As2 O7 Zr2 [P-1, No. 2] / ML-r²SCAN+rVV10 / estimated direct gap E_g^dir: 3.7 eV
AsNiRh4Al2 [P4/mmm] / ML-r2SCAN meta-GGA / energy width ΔE of the hyperbolic window: 0.00 eV
Sr2Zr3Nb4In4Au [P21/c] / ML-r²SCAN+rVV10 / density: 7.5 g/cc
Ca2 Ga1 Sn3 [C2/m, No. 12] / ML-r²SCAN+rVV10 / C33: 75 GPa
RbBiClF3 [C2/m] / ML-r²SCAN shifted to the HSE06 gap+SOC / absorption threshold for vertical transitions at α = 10 μm⁻¹: 4.9 eV
Ba1 Dy2 Se4 [Pnma, No. 62] / ML-r²SCAN+rVV10 shifted to the HSE06 gap / absorption threshold for vertical transitions at α = 1 μm⁻¹: 2.9 eV
amorphous 57SiO2-24ZrO2-19GeO2 (mol%) / ML-r²SCAN+rVV10 (remark: a learned potential made the glass) / mean cationic coordination number ⟨CN⟩: 4.4
Cu3 O24 P6 Ti1 [R3, No. 146] / ML-r²SCAN+U / Pugh's ratio B/G: 1.3